Machine-learning estimates, not calculations

estimated r2SCAN predicts that interstitial Ta, q = +1 in zinc-blende ZnTe has a migration barrier of 1.31 eV.

surrogate r2SCAN gives the interstitial Zr atom in charge state +3 in GaN (P63mc) (wurtzite) a migration enthalpy of 1.73 eV.